Surrogate-model predictions

Within estimated HSE06, Ca at a site normally held by Hf with one C atom in place of a host Hf atom as its nearest neighbour in polar orthorhombic HfO2 is found to have a Fermi-level-dependent binding energy at the conduction band's bottom of -0.88 eV.
Cl substituting for C paired with Lu at a C site in 4H-SiC (P63mc) was studied in surrogate HSE06, where its E_B (neutral) equals 1.62 eV.